Machine-learning estimates, not calculations

P6/mmm La$_{10}$Si$_8$O$_3$(10-10) on top of Pnma platinum silicide (011) by ML-estimated r²SCAN+rVV10 → W$_{sep}$ 2.43 J/m^2
Im-3m molybdenum(100) on top of Fm-3m germanium telluride (100) by ML-estimated r²SCAN+rVV10 (remark: this method failed a lab check: work of separation) → W$_{sep}$ 3.37 J/m^2
Fm-3m lithium telluride (110) on top of Pna2$_1$ beryllium silicon nitride (010) by ML-estimated r²SCAN+rVV10 → W$_{sep}$ 0.73 J/m^2
film of cobalt aluminide (110) on B-terminated aluminium diboride-structured magnesium diboride (0001) by ML-estimated r²SCAN+rVV10 (remark: this method has passed no lab check, and failed one on pairs that react) → W$_{sep}$ 4.77 J/m^2